| Formula | Theory | Remark | n-type SBH [eV] |
|---|---|---|---|
| NbO on In2AsP(110) | ML-r²SCAN with HSE06 band edges | this method failed a lab check | -0.1 |
| V2AlC on Ge(110) | ML-r²SCAN with HSE06 band edges | this method failed a lab check | 0.4 |
| ErPt3 on GaAs(001) | ML-r²SCAN with HSE06 band edges | this method failed a lab check; 4f levels left out | 0.6 |
| Ti3Ir on β-Ga2O3(100) | ML-r²SCAN with HSE06 band edges | this method failed a lab check | 0.1 |
| EuSi2 on Ge(001) | ML-r²SCAN with HSE06 band edges | this method failed a lab check | 0.5 |
| TaPt3 on Ga2AsSb(110) | ML-r²SCAN with HSE06 band edges | this method failed a lab check | 0.1 |
| V3Sb on AlGaN2(0001) | ML-r²SCAN with HSE06 band edges | this method failed a lab check | 1.0 |
| Zr5Si3 on ZnO(0001) | ML-r²SCAN with HSE06 band edges | this method failed a lab check | -0.7 |
| ZrMo2 on Cd2SeTe(001) | ML-r²SCAN with HSE06 band edges | this method failed a lab check | 0.0 |
| ScRh on c-BN(001) | ML-r²SCAN with HSE06 band edges | this method failed a lab check | 3.3 |
| ZrMo2 on InAlAs2(001) | ML-r²SCAN with HSE06 band edges | this method failed a lab check | 0.5 |
| YIn on SiGe(110) | ML-r²SCAN with HSE06 band edges | this method failed a lab check | 0.6 |
| LaPb3 on InP(001) | ML-r²SCAN with HSE06 band edges | this method failed a lab check | 0.1 |
| WB2 on diamond(111) | ML-r²SCAN with HSE06 band edges | this method failed a lab check | 4.6 |
| CoGa on Ge(001) | ML-r²SCAN with HSE06 band edges | this method failed a lab check | 0.6 |
| Ag3Sb on SiGe(001) | ML-r²SCAN with HSE06 band edges | this method failed a lab check | 0.8 |
| Eu on Ga2AsP(001) | ML-r²SCAN with HSE06 band edges | this method failed a lab check | 0.7 |
| TiCu2Al on AlSb(110) | ML-r²SCAN with HSE06 band edges | this method failed a lab check | 0.8 |
| Pd2Ga on c-BN(110) | ML-r²SCAN with HSE06 band edges | this method failed a lab check | 2.5 |
| Eu on AlGaN2(0001) | ML-r²SCAN with HSE06 band edges | this method failed a lab check | 0.7 |
| V5Si3 on ZnO(000-1) | ML-r²SCAN with HSE06 band edges | this method failed a lab check | 0.0 |
| NbRh on AlN(10-10) | ML-r²SCAN with HSE06 band edges | this method failed a lab check | 2.7 |
| MoPt2Si3 on InGaP2(110) | ML-r²SCAN with HSE06 band edges | this method failed a lab check | 0.9 |
| Rh3Te2 on H-terminated diamond(111) | ML-r²SCAN with HSE06 band edges | this method failed a lab check | 4.8 |